Estimates for ideal, clean interfaces

C2/c Cu6Sn5(110) on R-3m Bi(01-15) was studied in ML-predicted r2SCAN+rVV10, where its separation work equals 0.94 J/m².

Pm-3m FeNi3(110) on Im-3m Nb(110) was studied in ML-predicted r2SCAN+rVV10, where its separation work equals 4.68 J/m².

Within ML-predicted r2SCAN+rVV10, P4/mmm Sr₂Nb₅O₉(001) on a Pm3̄m CoAl(110) substrate is found to have a separation work of 1.96 J/m².

Im-3m Fe(111) on P6322 Ni3N(0001) was studied in ML-predicted r2SCAN+rVV10, where its separation work equals 4.04 J/m².